Estimated by a model fitted to DFT

Within ML-estimated HSE06, interstitial F next to interstitial H in diamond cubic Si [Fd-3m] is found to have a binding energy E_b (energy cost of separating the pair) for Fᵢ (q = +1) + Hᵢ (q = -1) ⇌ (Fᵢ-Hᵢ) (q = 0) of 1.57 eV. Interstitial S diffusion in zincblende zinc(II) selenide (q=0) was studied in ML-predicted r²SCAN, where its migration barrier equals 0.67 eV.